Machine-learning estimates, not calculations

1. monoclinic HfO2, one Cr atom in an interstitial position paired with Fe at a site normally held by Hf at nearest-neighbour distance: ML-predicted HSE06 binding energy of the complex formed via Fe_Hf(-2) + Cr_i(-1) → Fe_Hf–Cr_i(-3) 0.24 eV
2. SiC, Fe in interstitial configuration in the +1 charge state, 4H: ML-HSE06 long-range migration barrier 2.24 eV
3. MgO (Fm-3m), Co interstitial beside a Ga_Mg substitution: estimated HSE06 (remark: shallow levels aren't counted) energy of the +2/+1 transition above the valence band top 4.78 eV
4. HfZrO4 (Pc), H interstitial next to In occupying one Zr site, an ordered alloy: estimated HSE06 (remark: shallow levels aren't counted) E(+1/0) − E_VBM 0.46 eV
5. monoclinic ZrO2 (P21/c), Li on Zr's site next to W on Zr's site: ML-estimated HSE06 (remark: shallow levels aren't counted) CBM-referenced depth of ε(-2/-3) 0.99 eV
6. sapphire (Al2O3), N replacing an O atom next to W replacing an Al atom: ML-estimated HSE06 (remark: shallow levels aren't counted) thermodynamic charge transition level (-1/-2) from the valence band 7.2 eV
7. β-Ga2O3, Ag occupying one Ga site in the first coordination shell of substitutional Mo on the Ga site: surrogate HSE06 (remark: shallow levels aren't counted) transition level above valence band (0/-1) 2.83 eV
8. wurtzite AlN, diffusing B interstitials, q = +1: ML-predicted r2SCAN activation energy for migration 1.29 eV
9. quartz (SiO2) (P3221), Mg on Si's site next to Se on O's site: ML-predicted HSE06 binding energy for Mg_Si(-1) + Se_O(0) → Mg_Si–Se_O(-1) 2.27 eV
10. wurtzite GaN, As_N-Sr_Ga complex: ML-HSE06 charge-conserving binding energy for As_N(+1) + Sr_Ga(+1) + 2 h⁺ → As_N–Sr_Ga(+4) 1.42 eV
11. wurtzite ZnO, Ga on the Zn sublattice with Y on the Zn sublattice as its nearest neighbour: estimated HSE06 pair binding energy at total charge +2 -0.43 eV
12. rhombohedral LaAlO3 (R-3c), nearest-neighbour pair of a single Sn atom replacing Al and N substituting for O: surrogate HSE06 (remark: shallow levels aren't counted) +4/+2 transition level relative to the CBM (downward) 4.3 eV
13. diamond cubic Si (Fd-3m), Cl_Si-Pd_Si complex: ML-HSE06 binding energy, neutral complex from neutral partners 2.06 eV
14. bixbyite In2O3, nearest-neighbour pair of Mo substituting for In and Mo on the In sublattice: estimated HSE06 defect-pair binding energy for Mo_In(+1) + Mo_In(+2) → Mo_In–Mo_In(+3) -0.38 eV